Machine-learning estimates, not calculations

Within estimated HSE06, a nearest-neighbor pair of a lithium atom at an interstitial site and a V_O vacancy in polar orthorhombic HfO2 [Pca21] (remark: shallow levels aren't counted) is found to have a (-1/-3) level measured from the valence band maximum of 5.78 eV.